Values estimated by a neural network for known or invented materials (not simulated directly):

With ML-r2SCAN, we obtain for LuPtBC (P21/m) an optical dielectric constant (real part, 633 nm) of 6.